Machine-learning estimates, not calculations

Sc5Ge3(0001) grown on Ti2InN(0001) by ML-predicted r²SCAN+rVV10 -> separation work 3.44 J/m2
Ni3Si(100) grown on BeAl2O4(100) by ML-predicted r²SCAN+rVV10 (remark: this method failed a lab check: work of separation) -> separation work 1.94 J/m2
AgYTe2(001) grown on Cu2ZnGeS4(001) by ML-predicted r²SCAN+rVV10 -> separation work 0.65 J/m2
MgAg(100) grown on La2SiO5(010) by ML-predicted r²SCAN+rVV10 (remark: this method failed a lab check: work of separation) -> separation work 0.89 J/m2
I4/mmm OsAl2(001) on P-3m1 CaI2(0001) by ML-predicted r²SCAN+rVV10 -> separation work 0.22 J/m2
Yb(100) grown on PbTe(100) by ML-predicted r²SCAN+rVV10 (remark: this method failed a lab check: work of separation) -> separation work 1.33 J/m2
V8N(100) grown on CaO2H2(0001) by ML-predicted r²SCAN+rVV10 (remark: this method failed a lab check: work of separation) -> separation work 0.83 J/m2
FeNi3(110) grown on RbYS2(10-14) by ML-predicted r²SCAN+rVV10 (remark: this method failed a lab check: work of separation) -> separation work 1.11 J/m2
Pd(001) bonded to N-ended ε-TaN-structured TaN(11−21) by ML-predicted r²SCAN+rVV10 (remark: this method has passed no lab check, and failed one on pairs that react) -> ideal work of separation (W_sep) 3.31 J/m2
Cu(110) grown on V3B4(112) by ML-predicted r²SCAN+rVV10 -> separation work 3.59 J/m2
GeAsSe(001) grown on LiF(100) by ML-predicted r²SCAN+rVV10 -> separation work 0.21 J/m2
Fd-3m LuRh2(111) on P-3m1 SrZn2P2(0001) by ML-predicted r²SCAN+rVV10 (remark: this method failed a lab check: work of separation) -> separation work 2.29 J/m2
C2/m TaSb2(001) on Fm-3m ScB12(110) by ML-predicted r²SCAN+rVV10 -> separation work 3.55 J/m2
Ni(111) bonded to LaAlO3(10−10) by ML-predicted r²SCAN+rVV10 (remark: this method failed a lab check: a work of adhesion's change between two substrates) -> ideal work of separation (W_sep) 1.34 J/m2
Pd(111) grown on BaAg5(0001) by ML-predicted r²SCAN+rVV10 -> separation work 3 J/m2
Pnnm FeAs2(101) on P4/nmm BaZrN2(001) by ML-predicted r²SCAN+rVV10 -> separation work 1.01 J/m2
Mg(0001) grown on PbTe(111) by ML-predicted r²SCAN+rVV10 (remark: this method failed a lab check: work of separation) -> separation work 0.52 J/m2
Mo5Ge3(110) grown on CoGa(110) by ML-predicted r²SCAN+rVV10 -> separation work 3.32 J/m2
Sr3Ti2O7(001) grown on SrO2(001) by ML-predicted r²SCAN+rVV10 -> separation work 0.55 J/m2
Ccce AuSn4(001) on Pbcn V2C(010) by ML-predicted r²SCAN+rVV10 -> separation work 2.71 J/m2
Cmcm SrSn(010) on Pm-3m YPd3(111) by ML-predicted r²SCAN+rVV10 -> separation work 1.62 J/m2
RbErS2(0001) grown on InN(0001)A by ML-predicted r²SCAN+rVV10 -> separation work 0.5 J/m2
DyH2(110) grown on Cu2O(110) by ML-predicted r²SCAN+rVV10 (remark: this method failed a lab check: work of separation) -> separation work 2.29 J/m2
NiGe(001) grown on TiGa3(001) by ML-predicted r²SCAN+rVV10 -> separation work 2.61 J/m2
TlErS2(0001) grown on La2O2Te(101) by ML-predicted r²SCAN+rVV10 -> separation work 0.63 J/m2
Ir(111) on Al2SiO5(001) (andalusite structure) by ML-predicted r²SCAN+rVV10 (remark: this method failed a lab check: a work of adhesion's change between two substrates) -> ideal work of separation (W_sep) 1.11 J/m2
LaMg(100) grown on AgIn5Se8(001) by ML-predicted r²SCAN+rVV10 (remark: this method failed a lab check: work of separation) -> separation work 2.97 J/m2
R-3m PdCoO2(0001) on P63/mmc InGaO3(0001) by ML-predicted r²SCAN+rVV10 (remark: this method failed a lab check: work of separation) -> separation work 1.9 J/m2
Fm-3m ScB12(110) on P63/mmc Cr2AlC(0001) by ML-predicted r²SCAN+rVV10 -> separation work 5.14 J/m2
RuO2(100) grown on Cr3C2(001) by ML-predicted r²SCAN+rVV10 -> separation work 4.12 J/m2
Mo2N(001) grown on Ca3SnO(100) by ML-predicted r²SCAN+rVV10 (remark: this method failed a lab check: work of separation) -> separation work 1.07 J/m2
Ti2AlN(10-10) grown on MoSi2(001) by ML-predicted r²SCAN+rVV10 -> separation work 2.12 J/m2